crystal & functional & remark & hole barrier from the first layer into the second [eV] \\
\hline
La$_{0.5}$Y$_{0.5}$Al$_{0.5}$In$_{0.5}$O$_{3}$–La$_{x}$Bi$_{1-x}$GaO$_{3}$ (x = 0.5) heterointerface (substrate: PbHfO$_{3}$(001)) & an ML model of a dielectric-dependent hybrid + SOC & this method failed a lab check & -0.69 \\
SrGeO$_{3}$–Ba$_{x}$Sr$_{1-x}$TiO$_{3}$ (x = 0.5) heterointerface (substrate: Ba$_{0.5}$Pb$_{0.5}$TiO$_{3}$(001)) & an ML model of a dielectric-dependent hybrid + SOC & this method failed a lab check & -0.11 \\
AgNbO$_{3}$–LaAlO$_{3}$ heterointerface (substrate: SrTiO$_{3}$(001)) & an ML model of a dielectric-dependent hybrid + SOC & this method failed a lab check & 0.90 \\
PbSnO$_{3}$–PbZr$_{x}$Sn$_{1-x}$O$_{3}$ (x = 0.75) heterointerface (substrate: KNbO$_{3}$(001)) & an ML model of a dielectric-dependent hybrid + SOC & this method failed a lab check & -0.20 \\
Ba$_{x}$Sr$_{1-x}$TiO$_{3}$ (x = 0.5)–BaTi$_{x}$Ge$_{1-x}$O$_{3}$ (x = 0.25) heterointerface (substrate: PbSnO$_{3}$(001)) & an ML model of a dielectric-dependent hybrid + SOC & this method failed a lab check & 0.15 \\
LaAlO$_{3}$–LaGaO$_{3}$ heterointerface (substrate: SrTiO$_{3}$(001)) & an ML model of a dielectric-dependent hybrid + SOC & this method failed a lab check & 0.14 \\
PbHfO3/LaIn0.25Lu0.75O3 on PbZr0.75Sn0.25O3(001) & an ML model of a dielectric-dependent hybrid + SOC & this method failed a lab check & 0.42 \\
NaNbO$_{3}$–CaHf$_{x}$Sn$_{1-x}$O$_{3}$ (x = 0.25) heterointerface (substrate: SrTiO$_{3}$(001)) & an ML model of a dielectric-dependent hybrid + SOC & this method failed a lab check & 0.55 \\
AgTa$_{x}$Nb$_{1-x}$O$_{3}$ (x = 0.25)–SrSnO$_{3}$ heterointerface (substrate: KTa$_{0.25}$Nb$_{0.75}$O$_{3}$(001)) & an ML model of a dielectric-dependent hybrid + SOC & this method failed a lab check & 1.35 \\
β-Al0.75Ga1.25O3/β-AlGaO3 on β-Al0.25Ga1.75O3(010) & an ML model of a dielectric-dependent hybrid + SOC & this method failed a lab check & 0.03 \\
β-AlGaO$_{3}$–β-(Al$_{x}$Ga$_{1-x}$)$_{2}$O$_{3}$ (x = 0.75) heterointerface (substrate: β-Ga$_{2}$O$_{3}$(010)) & an ML model of a dielectric-dependent hybrid + SOC & this method failed a lab check & 0.13 \\
SrZr$_{x}$Sn$_{1-x}$O$_{3}$ (x = 0.5)–CaSnO$_{3}$ heterointerface (substrate: SrTiO$_{3}$(001)) & an ML model of a dielectric-dependent hybrid + SOC & this method failed a lab check & 0.10 \\